At the ML-r²SCAN level, TiPt2In3 (P63/mmc) shows a plasma energy ħω_p of 3.37 eV.

According to ML-HSE06 + spin-orbit coupling, In0.5Ga0.5As/AlP0.375Sb0.625 on In0.25Ga0.75As(001) (remark: this method failed a lab check) has a CBO (AlP$_{0.375}$Sb$_{0.625}$ − In$_{0.5}$Ga$_{0.5}$As) of 0.55 eV.

At the ML-r²SCAN level, the B_Co–Co_B double antisite in B$_{14}$Co$_{10}$Ni$_{10}$Si (P4mm) (charge: 0) shows a close anti-site pair energy of 2.28 eV.

At the ML-r²SCAN level, amorphous 75SiO$_{2}$–25Ta$_{2}$O$_{5}$ (mol%) (remark: a learned potential made the glass) shows a predicted band gap including tail states of 4.08 eV.

At the ML-r²SCAN+rVV10 with HSE06 band edges level, rubidium selenide (111) on a bismuth oxyfluoride (001) substrate shows a VBO (Rb$_{2}$Se − BiOF) of 3.05 eV.

At the ML-r²SCAN level, the (0001) surface of Ti4CAs3 (P63/mmc) shows a work function Φ of 5.25 eV.

At the ML model of a learned potential level, a-Si$_{26}$Ge$_{23}$S$_{51}$ shows a density ρ of 2.33 g/cm^3.

At the ML-r²SCAN+rVV10 level, AgPo$_{6}$Ti$_{3}$ (Immm) shows a K$_{0}$ of 45.0 GPa.

According to ML-r²SCAN+rVV10 with HSE06 band edges, Mg(0001) on BaSO4(100) (baryte structure) has an n-type Schottky barrier height of 2.24 eV.

At the ML-r²SCAN+D3 level, a-Si$_{12}$Se$_{88}$ (remark: a learned potential made the glass) shows a predicted band gap E$_{g}$ excluding band-tail states of 1.77 eV.

According to ML-r²SCAN with HSE06 band edges, Fe on Al's site in La3AlO6 (Cmc21) (in the growth that favours it most) (remark: further charges may be stable) has a ΔH$_{f}$ (E$_{F}$ = E$_{VBM}$ + E$_{g}$/2) of -0.14 eV.

At the ML-r²SCAN+U level, CaMnAs2O7 (P-1) (remark: without LO-TO splitting) shows a highest Γ-point phonon frequency of 906 cm-1.

According to ML-r²SCAN, MnRhZn2 (I4/mmm) has a predicted VBM–CBM gap of 0.00 eV.

According to ML-r²SCAN+rVV10, amorphous 66HfO$_{2}$–29ZrO$_{2}$–5SrO (mol%) (remark: a learned potential made the glass) has an energy of formation ΔE$_{f}$ of -3.70 eV per atom.

At the ML-r²SCAN level, the (011) surface of MgHgO2 (P21/c) shows a specific surface energy of 0.67 J m-2.

At the ML-r²SCAN level, lanthanum cobalt oxide (I4mm) shows a formation enthalpy of -2.49 eV per atom.

According to ML-r²SCAN with HSE06 band edges, B on O's site in KBePO4 (Pna21) (remark: further charges may be stable) has a (0/+1) thermodynamic transition level above the valence band edge of 3.77 eV.

According to ML-r²SCAN, amorphous Hf52Zn28Al20 oxide (remark: a learned potential made the glass) has a static relative permittivity ε$_{r}$ of 16.0.

According to ML-r²SCAN, S as a dilute alloying solute in bcc molybdenum has a solution energy E$_{sol}$ (elemental solute reference) of 1.24 eV.

At the ML-r²SCAN level, MnF$_{2}$·2H$_{2}$O (P2$_{1}$/c) (remark: without LO-TO splitting) shows a highest Γ-point phonon frequency of 3687 cm-1.

At the ML-r²SCAN level, an AuGa/a-SiO$_{2}$ stack (remark: a learned potential made the glass) shows an unrelaxed work of separation of 0.15 J m-2.

According to ML-HSE06, Ag$_{2}$Cu$_{3}$Ge$_{2}$O$_{11}$W (P$\bar{1}$) has an electronic dielectric constant of 4.07.

According to ML-r²SCAN with HSE06's shift, Ga$_{11}$Ge$_{34}$Zn$_{55}$ amorphous alloy (remark: a learned potential made the glass; this method failed a lab check) has a predicted Tauc optical gap of 1.11 eV.

According to ML-r²SCAN+rVV10, a (11$\bar{2}$) slab of FNb$_{3}$O$_{7}$ (Cm) has an E$_{vac}$ − E$_{VBM}$ of 7.49 eV.

At the ML-r²SCAN level, the (1-20) surface of Sc4Hf3O12 (P-1) shows a specific surface energy of 1.11 J m-2.

According to ML-r²SCAN+rVV10, amorphous 51Y$_{2}$O$_{3}$–49Ta$_{2}$O$_{5}$ (mol%) (remark: a learned potential made the glass) has a Young's modulus (Y) of 107 GPa.

At the ML-HSE06 + spin-orbit coupling level, the interface of In$_{0.1875}$Ga$_{0.8125}$As$_{0.625}$Sb$_{0.375}$ with In$_{0.1875}$Al$_{0.75}$Ga$_{0.0625}$As$_{0.8125}$Sb$_{0.1875}$ on GaAs(110) (remark: this method failed a lab check) shows a CBO (In$_{0.1875}$Al$_{0.75}$Ga$_{0.0625}$As$_{0.8125}$Sb$_{0.1875}$ − In$_{0.1875}$Ga$_{0.8125}$As$_{0.625}$Sb$_{0.375}$) of 0.09 eV.

At the ML-HSE06 + spin-orbit coupling level, the interface of In$_{0.375}$Ga$_{0.625}$As$_{0.875}$Sb$_{0.125}$ with In$_{0.125}$Al$_{0.875}$As$_{0.1875}$Sb$_{0.8125}$ on InAs(110) (remark: this method failed a lab check) shows a VBO (In$_{0.375}$Ga$_{0.625}$As$_{0.875}$Sb$_{0.125}$ − In$_{0.125}$Al$_{0.875}$As$_{0.1875}$Sb$_{0.8125}$) of 0.08 eV.

According to ML-r²SCAN+rVV10, a stack of two SiSb$_{2}$Se$_{4}$ monolayers (remark: this method failed a lab check) has an interfacial work of separation of 0.313 J m-2.

At the ML-r²SCAN level, TbAgGe (P-62m) shows a shear modulus of 56 GPa.

At the ML model of a learned potential level, a-Si$_{0.58}$Al$_{0.27}$Sc$_{0.15}$O$_{1.28}$N$_{0.34}$ shows a density ρ of 2.76 g/cm^3.

According to ML-r²SCAN+rVV10 with HSE06 band edges, Sb on Te's site in KNaTe (Pnma) (in the growth that favours it most) (remark: further charges may be stable) has a ΔH$_{f}$ (E$_{F}$ = E$_{VBM}$ + E$_{g}$/2) of 0.63 eV.